Al5Co4Zn5 (C2/c, monoclinic); ML-DFT (r2SCAN); compression modulus: 125 GPa
Al0.6875Ga0.3125As0.3125Sb0.6875/In0.6875Al0.1875Ga0.125P heterojunction on a (001) Al0.8125Ga0.1875Sb substrate; ML-HSE06+SOC (remark: this method failed a lab check); CBO (In0.6875Al0.1875Ga0.125P − Al0.6875Ga0.3125As0.3125Sb0.6875): -0.59 eV
CaFe2Ge2O8 (P-3, trigonal), (10-11) face, from the bulk band edges; ML-hybrid DFT (HSE06); E_vac − E_VBM: 8.70 eV
Sr7CaFe8Si8 (I4mm); ML-DFT (r2SCAN) (remark: without LO-TO splitting); highest phonon wavenumber at q = 0 (without LO–TO splitting): 344 cm-1
amorphous As13Sb11Ga76; ML-r2SCAN+D3 (remark: a learned potential made the glass); ΔE_form: -0.37 eV atom⁻¹
Hf-terminated orthorhombic perovskite-type SrHfO3(101) covered by Sc(0001); ML-r2SCAN+rVV10 (remark: this method failed a lab check); ideal work of separation: 2.00 J m-2
orthorhombic CuTe(001) contact on monoclinic LaTaO4(100); ML-r2SCAN+rVV10 with HSE06 band edges (remark: this method failed a lab check); Schottky barrier to the conduction band: 2.93 eV
CCr2Si2Y2 (C2/m, monoclinic); ML-DFT (r2SCAN); predicted bandgap: 0.00 eV
AlCZr3 (Cmcm, orthorhombic), (010) face; ML-RPBE; RPBE ΔE_ads(*H): -0.64 eV
Mg2PtZn2 (C2/m, monoclinic); ML-DFT (r2SCAN); compression modulus: 81 GPa
Ni2Pt3Ta3 (Immm, orthorhombic); ML-DFT (r2SCAN); modulus of rigidity: 92 GPa
GaAs0.5625Sb0.4375/In0.4375Al0.1875Ga0.375As0.375P0.625 on InP(001); ML-HSE06+SOC (remark: this method failed a lab check); VBO (GaAs0.5625Sb0.4375 − In0.4375Al0.1875Ga0.375As0.375P0.625): 0.58 eV
BaSnO3/LaSc0.75Lu0.25O3 heterojunction on a (001) KTa0.5Nb0.5O3 substrate; an ML model of a dielectric-dependent hybrid+SOC (remark: this method failed a lab check); VBO (BaSnO3 − LaSc0.75Lu0.25O3): -1.02 eV
amorphous As15Ga62Se16Si7; ML-r2SCAN+D3 (remark: a learned potential made the glass); predicted Eg excluding tail states: 1.61 eV
CoMn (Pmma), (011) surface; ML-RPBE; vacuum work function: 3.95 eV
In2S4Sc (R32, rhombohedral), neutral V_S, S-rich limit; ML-r2SCAN+rVV10; E_form: 1.86 eV
AlLiS4Zn2 (I-42m, tetragonal); ML-DFT (r2SCAN); electronic part of the relative permittivity at the r²SCAN level: 4.71
GdLuO8P2 (I-4m2, tetragonal); ML-DFT (r2SCAN); modulus of rigidity: 68 GPa
MnV5 (Cmmm, orthorhombic); ML-DFT (r2SCAN); modulus of rigidity: 51 GPa
interface between LaTl and Al2O3; ML-DFT (r2SCAN) (remark: a learned potential made the glass; this method failed a lab check); effective work function: 3.40 eV
PbPd2S5Zn (P1, triclinic), calculated at 300 K; ML-DFT (r2SCAN); isotope-pure lattice thermal conductivity (LTC): 1.96 W/mK
Ba2Sc2O5 (Pnma), Ba on Sc's site, in the growth that favours it most; ML-r2SCAN with HSE06 band edges (remark: further charges may be stable); defect formation energy with EF halfway between the VBM and CBM: 1.45 eV
YMg2Ir9 (R-3m), (01-12) surface; ML-DFT (r2SCAN); vacuum work function: 4.54 eV
BeCuNaS4Sn (I-4, tetragonal); ML-DFT (r2SCAN) (remark: without LO-TO splitting); highest phonon wavenumber at q = 0 (without LO–TO splitting): 497 cm-1
interface between InSi3 and HfSiO4; ML-DFT (r2SCAN) (remark: a learned potential made the glass); work of separation with slabs frozen at the interface geometry: 0.84 J m-2
Ta0.8Y0.2O2.3/GaN stack; ML-r2SCAN with hybrid band edges (remark: a learned potential made the glass; this method failed a lab check); electron barrier height: 1.41 eV
cubic ScS(100) contact on orthorhombic ZrO2(100); ML-r2SCAN+rVV10 with HSE06 band edges (remark: this method failed a lab check); Schottky barrier to the conduction band: 0.81 eV
CuBS2 (P-42m), Ni on Cu's site; ML-DD-RSH-CAM (remark: further charges may be stable); (+/0) donor level above the valence band: 1.27 eV
AcB3O6 (C2/c), (20-1) surface; ML-DFT (r2SCAN); E_vac − E_VBM: 6.74 eV
BaCdHf7O16 (R3, rhombohedral); ML-DFT (r2SCAN); electronic dielectric constant: 4.43
β-Al1.25In0.5Ga0.25O3/β-Al1.25In0.25Ga0.5O3 heterojunction on a (−201) β-Al1.25Ga0.75O3 substrate; an ML model of a dielectric-dependent hybrid+SOC (remark: this method failed a lab check); VBO (β-Al1.25In0.5Ga0.25O3 − β-Al1.25In0.25Ga0.5O3): 0.26 eV
tetragonal Ba2CaWO6(110) covered by orthorhombic NiGe(001); ML-r2SCAN+rVV10 (remark: this method failed a lab check); ideal work of separation: 1.29 J m-2